GaW deposited on a-ZrO2, with 4.5 O/nm² at the interface; ML-r²SCAN (remark: a learned potential made the glass; this method failed a lab check); effective metal work function: 4.34 eV
PtRe deposited on a-HfO2; ML-r²SCAN (remark: a learned potential made the glass; this method failed a lab check); effective metal work function: 4.62 eV
AgZn deposited on a-ZrO2; ML-r²SCAN (remark: a learned potential made the glass; this method failed a lab check); effective metal work function: 3.92 eV
Ti3Ta on amorphous HfO2 with 2 O/nm² between them; ML-r²SCAN (remark: a learned potential made the glass; this method failed a lab check); effective metal work function: 3.64 eV